ML-r²SCAN+rVV10 predicts that non-crystalline SnO₂–Al₂O₃–ZnO–In₂O₃ (46 mol% SnO₂, 21.1 mol% Al₂O₃, 29.8 mol% ZnO, 3.1 mol% In₂O₃) (remark: a learned potential made the glass) has an E of 130 GPa. ML-r²SCAN+rVV10 predicts that non-crystalline CaO–Ta₂O₅ (78.8 mol% CaO, 21.2 mol% Ta₂O₅) (remark: a learned potential made the glass) has an E of 79 GPa. ML-r²SCAN+rVV10 predicts that non-crystalline SiO₂-MgO-PbO (molar ratio 77:14:9) (remark: a learned potential made the glass) has an E of 63 GPa. ML-r²SCAN+rVV10 predicts that non-crystalline Nb₂O₅–Al₂O₃–TiO₂ (40.5 mol% Nb₂O₅, 39.6 mol% Al₂O₃, 19.8 mol% TiO₂) (remark: a learned potential made the glass) has an E of 106 GPa. ML-r²SCAN+rVV10 gives non-crystalline GeO₂–Ga₂O₃–In₂O₃ (63.9 mol% GeO₂, 28.6 mol% Ga₂O₃, 7.5 mol% In₂O₃) (remark: a learned potential made the glass) an E of 85 GPa. ML-r²SCAN gives amorphous La24Al21Y28B27 (remark: a learned potential made the glass; the modulus is about 15% above a fully relaxed glass's) an E of 51.5 GPa. ML-r²SCAN predicts that non-crystalline Fe₄₃B₄₀Ni₁₇ (remark: a learned potential made the glass; the modulus is about 15% above a fully relaxed glass's) has an E of 209 GPa. ML-r²SCAN+rVV10 predicts that non-crystalline SnO₂–SiO₂–In₂O₃ (64.6 mol% SnO₂, 29.6 mol% SiO₂, 5.8 mol% In₂O₃) (remark: a learned potential made the glass) has an E of 100 GPa. ML-r²SCAN gives a-Ta₇₂B₂₂C₆ (remark: a learned potential made the glass; the modulus is about 15% above a fully relaxed glass's) an E of 215 GPa. ML-r²SCAN+rVV10 predicts that non-crystalline Se₅₆Te₁₆S₁₅As₁₃ (remark: a learned potential made the glass) has an E of 14.0 GPa. ML-r²SCAN+rVV10 predicts that non-crystalline SnO₂-In₂O₃-Al₂O₃ (molar ratio 87:7.3:5.6) (remark: a learned potential made the glass) has an E of 130 GPa. ML-r²SCAN+rVV10 gives amorphous Si63Zn21B16 oxide (remark: a learned potential made the glass) an E of 54 GPa. ML-r²SCAN+rVV10 predicts that non-crystalline Al₅₇Se₄₀P₃ (remark: a learned potential made the glass) has an E of 54 GPa. ML-r²SCAN+rVV10 predicts that non-crystalline Si₀.₄₈Al₀.₂₈Zr₀.₁₄Ca₀.₁O₀.₃₃N₀.₉₅ (remark: a learned potential made the glass) has an E of 176 GPa. ML-r²SCAN+rVV10 gives non-crystalline ZnO–SnO₂–Ga₂O₃ (56.4 mol% ZnO, 33.1 mol% SnO₂, 10.5 mol% Ga₂O₃) (remark: a learned potential made the glass) an E of 111 GPa. ML-r²SCAN+rVV10 predicts that non-crystalline Zn₄₉Ge₂₃Sb₁₉As₉ (remark: a learned potential made the glass) has an E of 55 GPa. ML-r²SCAN+rVV10 predicts that amorphous Si45Nb28Al27 oxide (remark: a learned potential made the glass) has an E of 69 GPa. ML-r²SCAN+rVV10 gives non-crystalline TiO₂–Ta₂O₅ (82.4 mol% TiO₂, 17.6 mol% Ta₂O₅) (remark: a learned potential made the glass) an E of 110 GPa. ML-r²SCAN+rVV10 gives non-crystalline C₄₆Si₃₂N₁₄O₈ (2.592 g/cm3) (remark: a learned potential made the glass) an E of 207 GPa. ML-r²SCAN+rVV10 gives amorphous Se93B7 oxynitride with 37% N (remark: a learned potential made the glass) an E of 34.9 GPa. ML-r²SCAN+rVV10 gives non-crystalline GeO₂–Ga₂O₃–SiO₂ (56.2 mol% GeO₂, 25 mol% Ga₂O₃, 18.7 mol% SiO₂) (remark: a learned potential made the glass) an E of 65 GPa. ML-r²SCAN+rVV10 predicts that non-crystalline Ta₂O₅–Al₂O₃–La₂O₃ (55 mol% Ta₂O₅, 41 mol% Al₂O₃, 4 mol% La₂O₃) (remark: a learned potential made the glass) has an E of 103 GPa. ML-r²SCAN+rVV10 gives non-crystalline Nb₂O₅-In₂O₃ (molar ratio 83:17) (remark: a learned potential made the glass) an E of 70 GPa. ML-r²SCAN+rVV10 gives non-crystalline ZrO₂–ZnO–Nb₂O₅ (63.8 mol% ZrO₂, 28.1 mol% ZnO, 8.1 mol% Nb₂O₅) (remark: a learned potential made the glass) an E of 121 GPa.